# A fitted model's guesses for possibly hypothetical materials

non-crystalline Y₀.₃₄Si₀.₃₄La₀.₂₇Ti₀.₀₅O₁.₀₁N₀.₄₅ / an ML model of a learned potential / mass density ρm 4.82 g cm⁻³
amorphous Si48Mg30Y22 oxynitride with 40% N / an ML model of a learned potential / mass density ρm 3.50 g cm⁻³
non-crystalline Si₀.₈₇Ti₀.₀₉Y₀.₀₄O₁.₇N₀.₁₉ / an ML model of a learned potential / mass density ρm 2.45 g cm⁻³
non-crystalline Se₅₉S₂₁As₁₅Sb₅ / an ML model of a learned potential / mass density ρm 3.89 g cm⁻³
non-crystalline Te₅₃As₃₄S₁₃ / an ML model of a learned potential / mass density ρm 5.08 g cm⁻³
non-crystalline SiO₂-La₂O₃-Y₂O₃-Al₂O₃ (molar ratio 67.5:19.2:7.9:5.3) / an ML model of a learned potential / mass density ρm 4.00 g cm⁻³
non-crystalline Y₂O₃-SiO₂-TiO₂-Al₂O₃ (molar ratio 32.4:40.8:18.3:8.5) / an ML model of a learned potential / mass density ρm 4.02 g cm⁻³
non-crystalline SrO-SiO₂-Sc₂O₃ (molar ratio 79.6:18.4:2) / an ML model of a learned potential / mass density ρm 4.13 g cm⁻³
non-crystalline Si₀.₈₆Ta₀.₀₉Sc₀.₀₅O₁.₂₈N₀.₅ / an ML model of a learned potential / mass density ρm 3.09 g cm⁻³
amorphous Sb91Ti6Mg3 oxide / an ML model of a learned potential / mass density ρm 4.36 g cm⁻³
non-crystalline SiO₂-SrO-Al₂O₃ (molar ratio 70.6:22.5:7) / an ML model of a learned potential / mass density ρm 2.80 g cm⁻³
non-crystalline Al₀.₈₇Ge₀.₁₃O₁.₁₄N₀.₂₈ / an ML model of a learned potential / mass density ρm 3.17 g cm⁻³
non-crystalline Ge₆₄S₃₁Al₅ / an ML model of a learned potential / mass density ρm 4.02 g cm⁻³
non-crystalline Y₂O₃-Al₂O₃-SiO₂ (molar ratio 32:24.2:43.8) / an ML model of a learned potential / mass density ρm 3.79 g cm⁻³
amorphous La$_{0.66}$Si$_{0.34}$O$_{1.364}$N$_{0.204}$ / an ML model of a learned potential / mass density ρm 5.30 g cm⁻³
non-crystalline SiO₂-La₂O₃-MgO (molar ratio 67.9:19:13.1) / an ML model of a learned potential / mass density ρm 3.84 g cm⁻³